Within ML-r2SCAN with HSE06's shift, amorphous Ge24Se35Te41 (remark: a learned potential made the glass; this method failed a lab check) is found to have a predicted optical band gap (Tauc) of 0.95 eV.

PtSi3 on amorphous ZrO2 was studied in ML-r²SCAN (remark: a learned potential made the glass; this method failed a lab check), where its effective workfunction Φ$_{eff}$ equals 3.87 eV.

Within ML-r2SCAN+U, RaMnP2O7 [P-1] (at 300 K) is found to have a lattice thermal conductivity κ$_{l}$ in the absence of isotopic disorder of 1.27 W/(m·K).

cubic LiScCoSb [#216] was studied in ML-HSE06, where its predicted E$_{g}$ equals 1.31 eV.

A neutral vacancy on the O sublattice in rhombohedral BeMn$_{2}$Y$_{6}$O$_{12}$ [#166] (in the oxygen-rich limit) was studied in ML-r2SCAN+U, where its ΔE$_{f}$ equals 6.07 eV.

Within ML-PBEsol, a (11-24)-oriented surface of hexagonal ZnVGa [#194] is found to have an E$_{vac}$ − E$_{F}$ of 4.47 eV.

Within ML-r²SCAN, orthorhombic Y$_{3}$Ni$_{6}$Ge$_{5}$ [#71] is found to have a modulus of rigidity of 63 GPa.

Al$_{0.37}$Si$_{0.32}$La$_{0.31}$O$_{1.66}$ glass was studied in ML-HSE06 (remark: a learned potential made the glass), where its predicted gap with tail states equals 5.58 eV.

PdH on GaAs(001) was studied in ML-r²SCAN, where its interface energy per unit area equals 0.12 J/m^2.

hexagonal Pd$_{2}$SnTe [#187] was studied in ML-r²SCAN, where its bulk elastic modulus equals 109 GPa.

Within ML-r²SCAN, CeHf7O16 [P-1] is found to have a hole effective mass m$_{h}$* of 3.00 m0.

Within ML-RPBE, a (131)-oriented surface of monoclinic VMo$_{2}$Cr$_{6}$ [#12] is found to have a *OH adsorption energy ΔE from RPBE of -1.38 eV.

Within ML-HSE06, rhombohedral ZnBe$_{4}$Te$_{5}$ [#160] is found to have a predicted E$_{g}$ of 2.41 eV.

Within ML-r2SCAN with HSE06 band edges, a Re$_{3}$B/Si(001) Schottky contact (remark: this method failed a lab check) is found to have an n-type barrier height of 0.54 eV.

cubic Zr$_{5}$Co$_{6}$Si$_{6}$ [#229] was studied in ML-r²SCAN, where its modulus of rigidity equals 119 GPa.

Within ML-r²SCAN, monoclinic Sc$_{4}$SiSe$_{2}$S [#10] is found to have a predicted E$_{g}$ of 0.00 eV.

Tl(0001) deposited on ZrN(001) (rock salt structure) was studied in ML-r2SCAN+rVV10 (remark: this method failed a lab check), where its work of separation equals 1.17 J/m^2.

Within ML-r2SCAN with hybrid band edges, an a-Mg$_{0.6}$Hf$_{0.4}$O$_{1.4}$/4H-SiC stack (remark: a learned potential made the glass; this method failed a lab check) is found to have an electron injection barrier of 0.53 eV.

A dilute Ru solute in Ir [Fd-3m] was studied in ML-r²SCAN, where its enthalpy of solution from the pure element equals -0.11 eV.

Within an ML model of a dielectric-dependent hybrid + spin-orbit coupling, the junction between Sr$_{x}$Pb$_{1-x}$SnO$_{3}$ (x = 0.5) and Sr$_{x}$Pb$_{1-x}$HfO$_{3}$ (x = 0.5), pseudomorphic on SrTiO$_{3}$(001) (remark: this method failed a lab check) is found to have a band offset CBM(second layer) − CBM(first layer) of 0.80 eV.

Within ML-r2SCAN, quasi-harmonic to first order, trigonal In$_{6}$Mn$_{5}$Ta$_{3}$N$_{14}$ [#143] is found to have a r²SCAN orientation-averaged coefficient of linear thermal expansion at 300 K of 6.5 10⁻⁶/K.

F-site P in rhombohedral lithium antimony hexafluoride (LiSbF$_{6}$) [#148] was studied in ML-HSE06 (remark: further charges may be stable), where its donor level (+/0) above E$_{v}$ equals 4.21 eV.

cubic VFeYBi [#216] was studied in ML-r²SCAN, where its plasma energy ħω_p equals 2.23 eV.

Within ML-r²SCAN, an amorphous SiO$_{2}$/HfO$_{2}$ stack with an oxide layer whose cations are 50% molybdenum and 50% tantalum (remark: a learned potential made the glass; this method failed a lab check; the HfO2 is largely crystalline) is found to have a ΔV$_{T}$ of -0.286 V.